{"formula": "amorphous Ge67Mo27Ca6 oxynitride with 24% N", "xc": "ML-r2SCAN with HSE06's shift", "remark": "a learned potential made the glass; this method failed a lab check", "predicted Tauc gap [eV]": 3.5}